Predictions of a model fitted to DFT for possibly hypothetical materials.

Formula & Symmetry & Case & Theory & Remark & Result \\
\hline
SrRhIrO$_6$ & P2$_1$, monoclinic & - & ML-r²SCAN & without LO-TO splitting & maximum zone-center phonon frequency (no LO-TO splitting) 714 cm-1 \\
CeIr$_2$Sn$_2$ & P4/nmm, tetragonal & - & ML-r²SCAN & - & predicted band-gap energy 0.00 eV \\
Ba2TeWO6 & P21/c & - & ML-HSE06 & - & predicted band-gap energy 2.02 eV \\
NiW2Se4F2 & P-3m1 & - & ML-HSE06 & - & predicted band-gap energy 1.22 eV \\
ZnBe$_3$MoN$_4$ & R3m, rhombohedral & - & ML-r²SCAN & - & electron effective mass 0.80 m_e \\
W$_2$P$_3$(100) surface & C2/m, monoclinic & - & ML-RPBE & - & DFT-RPBE OH adsorption energy -0.15 eV \\
Ti3GaPdPt & P-6 & - & ML-r²SCAN & - & B$_0$ 160 GPa \\
La$_3$YO$_6$ & R$\bar{3}$, rhombohedral & Pt dopant on a La site & ML-r²SCAN with HSE06 band edges & further charges may be stable & transition level ε(−/0) measured from the VBM 2.22 eV \\
LaGaO$_3$(121) surface & Pnma, orthorhombic & - & ML-r²SCAN+U & - & VBM depth below vacuum 6.48 eV \\
amorphous In$_{34}$Ge$_{18}$Te$_{22}$Se$_{26}$ (at.%) & - & - & ML-r²SCAN & a learned potential made the glass & static relative permittivity ε$_r$ 26.5 \\
amorphous SiO$_2$–MgO–Y$_2$O$_3$ (80.8 mol% SiO$_2$, 18.2 mol% MgO, 1 mol% Y$_2$O$_3$) & - & - & ML-r²SCAN & a learned potential made the glass & predicted bandgap energy with band tails included 4.59 eV \\
GeV$_2$O$_4$(110) surface & Fd$\bar{3}$m, cubic & from the bulk band edges & ML-r²SCAN+U & - & VBM depth below vacuum 4.47 eV \\